Estimated by a model fitted to DFT

The first-neighbour pair formed by the Co_i defect and one Ta atom in place of a host Al atom in wurtzite AlN was studied in estimated HSE06, where its binding energy with pair and constituents neutral equals 1.19 eV.
Ge occupying one C site next to Ti at a site normally held by C in 4H-SiC was studied in ML-HSE06, where its complex binding energy, Ge_C(0) + Ti_C(0) → Ge_C–Ti_C(0) equals -0.05 eV.
Within estimated HSE06, the F_O-Cl_i pair in A-type La2O3 is found to have an energy released by the reaction F_O(+1) + Cl_i(+2) → F_O–Cl_i(+3) of -0.11 eV.
A F interstitial beside a Cl_S substitution in 2H-WS2 was studied in estimated HSE06, where its association energy for Cl_S(+1) + F_i(-1) → Cl_S–F_i(0) equals 0.76 eV.
The O interstitial with Ca on the Ga sublattice as its nearest neighbour in InGaZnO4 in P2/m (an ordered alloy) was studied in ML-predicted HSE06, where its defect-pair binding energy for Ca_Ga(-1) + O_i(+1) → Ca_Ga–O_i(0) equals 0.92 eV.
Within estimated HSE06, an interstitial Li atom directly beside interstitial C in c-Si is found to have a binding energy when E_F lies at the conduction band's bottom of 1.3 eV.
Within ML-estimated HSE06, the nearest-neighbour pair of an interstitial Cr atom and Cr at an interstitial site in rhombohedral LaAlO3 in R-3c is found to have a complex binding energy for total charge -1 of 0.93 eV.
Within ML-predicted HSE06, the nearest-neighbour configuration of Al at a site normally held by Si and Mg occupying one Si site in zinc-blende SiGe in F-43m (an ordered alloy) is found to have a pair binding energy at total charge 0 of 0.2 eV.
A nearest-neighbor pair of substitutional yttrium on the boron sublattice and a C_B substitution in cubic BN was studied in surrogate HSE06, where its binding energy (attraction positive) for C_B(+1) + Y_B(0) → C_B–Y_B(+1) equals 0.5 eV.
Substitutional W on the Zr site paired with the vanadium interstitial in baddeleyite (zirconia) was studied in ML-estimated HSE06 hybrid DFT, where its pairing energy (Fermi level in the middle of the gap, positive means attraction) equals -0.29 eV.
P on Mo's site next to interstitial Li in bulk 2H-MoS2 was studied in estimated HSE06, where its complex binding energy with E_F at the valence band's top equals 0.41 eV.
Na substituting for Al beside Li in place of one Al atom in θ-Al2O3 was studied in ML-predicted HSE06, where its binding energy of the +1 complex equals 1.66 eV.
The La_In-V_P pair in zinc-blende InP was studied in ML-HSE06, where its energy released by the reaction La_In(0) + v_P(-1) → La_In–v_P(-1) equals 0.51 eV.
A single Fe atom replacing Ge next to an empty Ge lattice site in quartz-type GeO2 was studied in ML-HSE06, where its defect-pair binding energy for Fe_Ge(-1) + v_Ge(-2) → Fe_Ge–v_Ge(-3) equals 0.02 eV.
Within ML-HSE06, a complex of aluminum substituting for yttrium and carbon substituting for yttrium in bixbyite Y2O3 is found to have a binding energy (positive if they attract) (Al_Y(0) + C_Y(-1) → Al_Y–C_Y(-1)) of 0.96 eV.
Within estimated HSE06, C on S's site next to Sn on Zn's site in zinc-blende ZnS is found to have a binding energy associated with C_S(0) + Sn_Zn(+2) → C_S–Sn_Zn(+2) of 0.84 eV.